Crystal & Symmetry & System & Method & Remark & Result \\
\hline
a-Hf₀.₄₈Si₀.₄₄W₀.₀₈O₂.₀₈ & - & - & ML-r²SCAN+rVV10 & a learned potential made the glass & energy of formation -3.21 eV per atom \\
β-Ga₂O₃(010) with a W overlayer & - & - & ML-r²SCAN with HSE06 band edges & this method failed a lab check & electron injection barrier 0.36 eV \\
SiC & P3m1 & interstitial Ag, in the growth that favours it most & ML-r²SCAN with HSE06 band edges & further charges may be stable & formation energy ΔE_f with the Fermi level at the center of the bandgap 8.25 eV \\
SiSnGe2O8 & P21/c & - & ML-r²SCAN+U & - & hole effective mass 2.07 m_e \\
CsScO2 & P21/m & - & ML-r2SCAN & - & bulk modulus B 60 GPa \\
LaPb₃(100) [Pm-3m]/Al₂O₃(01-12) [R-3c] & - & - & ML-r²SCAN+rVV10 with HSE06 band edges & this method failed a lab check & electron injection barrier 3.30 eV \\
P21/c Ba2Bi2O5(100) on Fm-3m CaF2(111) & - & - & ML-r²SCAN+rVV10 with HSE06 band edges & - & barrier height for holes going from Ba₂Bi₂O₅ to CaF₂ 4.02 eV \\
amorphous SiO2/HfO2 with an oxide layer of 50% Dy and 50% Gd, at 3.6×10¹⁴ cations/cm² & - & - & ML-r2SCAN & a learned potential made the glass; this method failed a lab check; the HfO2 is largely crystalline & Vth change -0.416 V \\
a-Ga₀.₉Be₀.₁O₁.₄₅/Si & - & - & ML-r²SCAN with hybrid band edges & a learned potential made the glass; this method failed a lab check & electron barrier height -0.42 eV \\
CaSc₂Pd₉ (117) & P4/mmm, No. 123 & - & ML-r2SCAN & - & surface energy γ 1.48 J/m² \\
GaSb(110) [F-43m] on AlP(110) [F-43m] & - & - & ML-r²SCAN+rVV10 with HSE06 band edges & - & barrier height for holes going from GaSb to AlP 1.45 eV \\
BaAlAg₄F₁₀ & R-3m, No. 166 & - & ML-HSE06 & - & estimated E_gap 0.00 eV \\
Hf₈Zr₆Mn₉Ru₆ & I-4m2, No. 119 & - & ML-r2SCAN & - & unscreened plasma frequency 1.71 eV \\
Ba2BiInSe5 & Cmc21 & - & ML-r²SCAN+rVV10 & - & mean κ_lat at room temperature with no phonon–isotope scattering (r2SCAN phonon BTE) 1.22 W/m-K \\
ordered MoSe₀.₅S₁.₅ & P3m1, No. 156 & pair of S_Se and Se_S antisite defects, charge: 0 & ML-r²SCAN+rVV10 & - & formation energy of a pair of neighbouring anti-site defects -0.16 eV \\
Mo(110) on a Pt₂Si(100) substrate & - & - & ML-r²SCAN+rVV10 & this method failed a lab check & work of separation 4.23 J/m² \\
KNaGd2I4Cl4 & P-1 & Gd vacancy & ML-r²SCAN+rVV10 with HSE06 band edges & further charges may be stable & acceptor level (0/−) above E_v 1.18 eV \\
wadeite-type Tl₂TiSi₃O₉ & - & - & ML-HSE06 & - & estimated E_gap 4.10 eV \\
Sr in Ag at 450 K & - & - & ML-r2SCAN & - & GB segregation free energy -0.97 eV \\
Sr₂Ti₁₅Bi₁₅ & R3, No. 146 & - & ML-r²SCAN+rVV10 & without LO-TO splitting & highest phonon wavenumber at q = 0 (without LO–TO splitting) 251 cm^-1 \\
Ag₂ZrSe₃ (102) & P1, No. 1 & - & an ML model of the study of adsorption in HSE06+D4 (starting from r²SCAN+rVV10's structures) & - & HSE06+D4 adsorption energy of sulfur 0.20 eV \\
LiF(100) [Fm-3m] on ZrSiO₄(110) [I4₁/amd] & - & - & ML-r²SCAN+rVV10 with HSE06 band edges & - & barrier height for holes going from LiF to ZrSiO₄ -1.60 eV \\
Sn(100) on a Ti₂N(110) substrate & - & - & ML-r²SCAN+rVV10 & this method failed a lab check & work of separation 2.71 J/m² \\
Y₆AlSi₂ (20-21) & P-62m, No. 189 & - & ML-r2SCAN & - & surface energy γ 1.15 J/m² \\